| Formula | Symmetry | Case | Theory | Result |
|---|---|---|---|---|
| rhombohedral SmTiC₂ | #166 | (11-20) surface plane | an ML model of the study of adsorption in HSE06+D4 (starting from r2SCAN's structures) | ΔE_N* (HSE06+D4) -1.85 eV |
| hexagonal V₂In₂C | #194 | (10-12) surface plane | ML-RPBE | E_ads(O) from RPBE -1.54 eV |
| cubic MgAg₂Pb | #225 | (110) surface plane | ML-r²SCAN | fluorine adsorption energy calculated with the r²SCAN functional -1.42 eV |
| Mn3Pd5CuPb | C2/m | (001) surface | an ML model of the study of adsorption in HSE06+D4 (starting from r2SCAN's structures) | ΔE_ads(OH) at the HSE06-D4 level 0.19 eV |
| tetragonal Hf₅CN₄ | #139 | (100) surface plane | an ML model of the study of adsorption in HSE06 (starting from r2SCAN's structures) | HSE06 ΔE_ads(N) -0.11 eV |
| Cu2RuO6 | P63/m | (0001) surface | ML-r²SCAN | fluorine adsorption energy calculated with the r²SCAN functional 1.49 eV |
| YAsO4 | C2221 | (110) surface | an ML model of the study of adsorption in HSE06 (starting from r2SCAN's structures) | E_ads of H₂O (HSE06) -0.95 eV |
| AgBTe2 | I-42d | (110) surface | an ML model of the study of adsorption in HSE06+D4 (starting from r2SCAN+rVV10's structures) | ΔE_H* (HSE06+D4) 0.42 eV |
| triclinic Na₂MgPdTi₂O₈ | #2 | (011) surface plane | ML-RPBE | E_ads(H) from RPBE -1.13 eV |
| NaReO3 | Pm-3m | (100) surface | ML-RPBE | E_ads(H) from RPBE -0.61 eV |
| rhombohedral AlOs₂Ir₂ | #166 | (0001) surface plane | ML-RPBE | E_ads(O) from RPBE 0.95 eV |
| monoclinic Ti₆Ga₂Ge₄C₃ | #15 | (11-2) surface plane | ML-RPBE | E_ads(N) from RPBE -0.62 eV |
| hexagonal Ni₂Sn | #194 | (11-20) surface plane | ML-RPBE | E_ads(S) from RPBE -1.40 eV |
| cubic Cu₂FeAl | #225 | (110) surface plane | ML-RPBE | E_ads(N) from RPBE -0.30 eV |
| Ag2CdSiTe3S | Cm | (010) surface | an ML model of the study of adsorption in HSE06 (starting from r2SCAN+rVV10's structures) | HSE06 ΔE_ads(O) 0.71 eV |
| tetragonal Lu₃MgRu₂ | #123 | (210) surface plane | ML-RPBE | E_ads(H) from RPBE -0.81 eV |
| hexagonal Sc₆ZnO₂ | #189 | (10-10) surface plane | ML-RPBE | E_ads(O) from RPBE -3.70 eV |
| rhombohedral ScThN₂ | #166 | (10-14) surface plane | an ML model of the study of adsorption in HSE06 (starting from r2SCAN's structures) | HSE06 ΔE_ads(S) -2.30 eV |
| cubic Cu₂NbSn | #225 | (110) surface plane | ML-RPBE | E_ads(O) from RPBE -1.27 eV |
| tetragonal HfPd₁₂Sn₃ | #123 | (114) surface plane | ML-RPBE | E_ads(O) from RPBE 0.21 eV |
| trigonal TiRh₃Al₂ | #164 | (01-13) surface plane | ML-r²SCAN | chlorine adsorption energy calculated with the r²SCAN functional -2.00 eV |
| monoclinic Sr₆B₅ | #15 | (001) surface plane | an ML model of the study of adsorption in HSE06 (starting from r2SCAN's structures) | E_ads of CO (HSE06) -1.14 eV |
| CdBe3Se4 | P-43m | (100) surface | ML-r²SCAN | adsorption energy of OOH calculated with the r²SCAN functional 3.59 eV |
| rhombohedral Ti₂V₃Fe | #166 | (0001) surface plane | ML-RPBE | E_ads(H) from RPBE -0.83 eV |
| La2Pd2Ga | Immm | (011) surface | ML-BEEF-vdW, on RPBE's structures | E_ads of CO (BEEF-vdW) -1.35 eV |
| orthorhombic HfFe₂SiC | #63 | (112) surface plane | an ML model of the study of adsorption in HSE06 (starting from r2SCAN's structures) | E_ads of CO (HSE06) -2.18 eV |
| monoclinic ScSO₄Cl | #12 | (20-1) surface plane | an ML model of the study of adsorption in HSE06 (starting from r2SCAN's structures) | E_ads of H₂O (HSE06) -0.97 eV |
| monoclinic Cs₂YMgGe₆ | #4 | (102) surface plane | an ML model of the study of adsorption in HSE06+D4 (starting from r2SCAN's structures) | ΔE_H* (HSE06+D4) -0.41 eV |
| cubic Hf₆Zr₃TeSe₂ | #225 | (110) surface plane | ML-r²SCAN | adsorption energy of NH₃ calculated with the r²SCAN functional -1.24 eV |
| orthorhombic CaPdMg₂ | #63 | (010) surface plane | ML-r²SCAN | adsorption energy of NH₂ calculated with the r²SCAN functional -1.21 eV |
| orthorhombic Ag₆CdTi | #25 | (001) surface plane | an ML model of the study of adsorption in HSE06+D4 (starting from r2SCAN+rVV10's structures) | ΔE_H* (HSE06+D4) -0.15 eV |
| Ir2Bi3Br2 | R-3m | (0001) surface | ML-r²SCAN | carbon adsorption energy calculated with the r²SCAN functional 4.34 eV |